Estimates for ideal, clean interfaces

{"formula": "GaSb(110) (F-43m) deposited on InS(101) (Pnnm)", "xc": "ML-estimated r²SCAN+rVV10", "work of separation [J m-2]": 0.42}
{"formula": "ZnSnP2(110) (I-42d) deposited on Ba2ZnAs2(010) (Ibam)", "xc": "ML-estimated r²SCAN+rVV10", "work of separation [J m-2]": 0.77}
{"formula": "YAg(110) (Pm-3m) deposited on RbTbSe2(0001) (R-3m)", "xc": "ML-estimated r²SCAN+rVV10", "remark": "this method failed a lab check: work of separation", "work of separation [J m-2]": 0.35}
{"formula": "LaOF(001) (P4/nmm) deposited on YSF(0001) (P6_3/mmc)", "xc": "ML-estimated r²SCAN+rVV10", "work of separation [J m-2]": 1.49}
{"formula": "GeTe(11-20) (R3m) deposited on B6As(10-11) (R-3m)", "xc": "ML-estimated r²SCAN+rVV10", "work of separation [J m-2]": 2}
{"formula": "V2AlC(0001) (P6_3/mmc) deposited on GaPO4(0001) (P3_121)", "xc": "ML-estimated r²SCAN+rVV10", "remark": "this method failed a lab check: work of separation", "work of separation [J m-2]": 3.05}
{"formula": "Fm-3m ZrB12(100) on P-31m BaSb2O6(10-12)", "xc": "ML-estimated r²SCAN+rVV10", "remark": "this method failed a lab check: work of separation", "work of separation [J m-2]": 2.17}
{"formula": "AlB2(0001) (P6/mmm) deposited on TiW(111) (Fd-3m) [bcc (111)]", "xc": "ML-estimated r²SCAN+rVV10", "work of separation [J m-2]": 4.38}
{"formula": "Cd(0001) (P6_3/mmc) deposited on Ba2TiSi2O8(100) (P4bm)", "xc": "ML-estimated r²SCAN+rVV10", "remark": "this method failed a lab check: work of separation", "work of separation [J m-2]": 0.49}
{"formula": "Pt2Ge(10-11) (P-62m) deposited on CaO2(001) (I4/mmm)", "xc": "ML-estimated r²SCAN+rVV10", "remark": "this method failed a lab check: work of separation", "work of separation [J m-2]": 1.11}
{"formula": "MgB7(011) (Imma) deposited on ZnPtF6(01-12) (R-3)", "xc": "ML-estimated r²SCAN+rVV10", "work of separation [J m-2]": 1.99}
{"formula": "FeCo(110) (Pm-3m) deposited on TaN(10-10) (P-62m)", "xc": "ML-estimated r²SCAN+rVV10", "work of separation [J m-2]": 4.13}
{"formula": "MoP2(111) (Cmc2_1) deposited on MoSe2(0001) (P6_3/mmc)", "xc": "ML-estimated r²SCAN+rVV10", "remark": "this method failed a lab check: work of separation", "work of separation [J m-2]": 0.45}
{"formula": "TiTe2(0001) (P-3m1) deposited on SnSe(111) (Cmcm)", "xc": "ML-estimated r²SCAN+rVV10", "remark": "this method failed a lab check: work of separation", "work of separation [J m-2]": 0.29}
{"formula": "Fm-3m Pt(110) on Fd-3m ZnAl2S4(110)", "xc": "ML-estimated r²SCAN+rVV10", "remark": "this method failed a lab check: work of separation", "work of separation [J m-2]": 1.8}
{"formula": "HoHg(110) (Pm-3m) deposited on MgH2(110) (P4_2/mnm)", "xc": "ML-estimated r²SCAN+rVV10", "remark": "this method failed a lab check: work of separation", "work of separation [J m-2]": 1.32}
{"formula": "La2BiO2(101) (I4/mmm) deposited on WSi2(110) (I4/mmm)", "xc": "ML-estimated r²SCAN+rVV10", "work of separation [J m-2]": 1.55}
{"formula": "Mo2C(010) (Pbcn) deposited on Ho(0001) (P6_3/mmc)", "xc": "ML-estimated r²SCAN+rVV10", "work of separation [J m-2]": 4.01}
{"formula": "NbSb2(20-1) (C2/m) deposited on CaMg2As2(0001) (P-3m1)", "xc": "ML-estimated r²SCAN+rVV10", "remark": "this method failed a lab check: work of separation", "work of separation [J m-2]": 0.77}
{"formula": "CuAu(101) on Ti-ended CaTiO3(010) (orthorhombic perovskite structure)", "xc": "ML-estimated r²SCAN+rVV10", "remark": "this method failed a lab check: a work of adhesion's change between two substrates", "work of separation [J m-2]": 0.92}
{"formula": "I41/a CaMoO4(001) on I-42d CaGeN2(001)", "xc": "ML-estimated r²SCAN+rVV10", "work of separation [J m-2]": 1.37}
{"formula": "Pm-3m Sc3InN(100) on Pnma TcP3(100)", "xc": "ML-estimated r²SCAN+rVV10", "remark": "this method failed a lab check: work of separation", "work of separation [J m-2]": 2.43}
{"formula": "I4/mcm Cr5B3(001) on I4/mmm In(110)", "xc": "ML-estimated r²SCAN+rVV10", "work of separation [J m-2]": 3.16}
{"formula": "Pm-3m Ba3SnO(100) on Fm-3m Ir(100)", "xc": "ML-estimated r²SCAN+rVV10", "work of separation [J m-2]": 3.02}